Rough figures, taken from calculations and perturbed at random

monoclinic HfO2, In atom occupying a Hf site next to a Lu_Hf substitution by approximate HSE06 => binding energy when E_F lies at the conduction band's bottom 0.05 eV
bixbyite In2O3, first-neighbour pair formed by substitutional Ge on the In site and one W atom in place of a host In atom by approximate HSE06 => Fermi-level-dependent binding energy at mid-gap -0.8 eV
zinc-blende GaAs, Si on As's site next to interstitial Li by approximate HSE06 => neutral-state association energy 2.01 eV
wurtzite AlN (space group P63mc), complex of the Zr_Al substitutional defect and a single S atom replacing N at nearest-neighbour separation by approximate HSE06 => binding energy (attraction positive) for S_N(+1) + Zr_Al(-1) → S_N–Zr_Al(0) 1.46 eV
silicon, interstitial fluorine beside a F_i interstitial by approximate HSE06 => binding energy (positive if they attract) (Fermi level at the conduction band's bottom) 0.9 eV
tetragonal SrTiO3, complex of a H atom at an interstitial site and a H interstitial by approximate HSE06 (remark: sensitive to the host's soft mode; the perfect host can distort, which the reference lacks) => neutral binding energy -0.37 eV
α-quartz SiO2, C_O-Zr_Si pair by approximate HSE06 => binding energy for C_O(0) + Zr_Si(0) → C_O–Zr_Si(0) -0.56 eV
sinoite (Si2N2O), interstitial H next to interstitial H by approximate HSE06 => neutral-state association energy 4.52 eV